Predictions of a model fitted to DFT (not simulated directly):

We ran ML-DFT (r2SCAN) on AuRh3Pd (P2_1/m, #11) and found that its formation energy is 0.10 eV per atom.

We ran ML-DFT (r2SCAN) on ZrCrAs2 (P-3m1, #164) and found that its formation energy is -0.86 eV per atom.

We ran ML-r2SCAN+rVV10 on C10H17NO3As (P-1) and found that its formation energy is -0.28 eV per atom.

When Re3S4At (P2_1/c, #14) is calculated with ML-r2SCAN+rVV10, the formation energy is -0.53 eV per atom.

We ran ML-r2SCAN+D4 on ordered Mg0.75Cd0.25Po (P-43m, #215) and found that its formation energy is -0.66 eV per atom.

When Cs6SBr4 (R-3c) is calculated with ML-r2SCAN+rVV10, the formation energy is -1.80 eV per atom.

When Hg2RuCl8 (P-1, #2) is calculated with ML-r2SCAN+rVV10, the formation energy is -0.76 eV per atom.

We ran ML-DFT (r2SCAN) on LaAg8Al4 (I4/mmm, #139) and found that its formation energy is -0.20 eV per atom.

When VPd9Sb2 (Cmmm, #65) is calculated with ML-DFT (r2SCAN), the formation energy is -0.32 eV per atom.

When CaHf2O5 (P-1, #2) is calculated with ML-DFT (r2SCAN), the formation energy is -3.68 eV per atom.

When ordered Pd3As0.0625P0.9375 (Cm, #8) is calculated with ML-DFT (PBEsol), the formation energy is -0.51 eV per atom.

When Pt4Zn3Al (I4/mmm, #139) is calculated with ML-DFT (PBEsol), the formation energy is -0.71 eV per atom.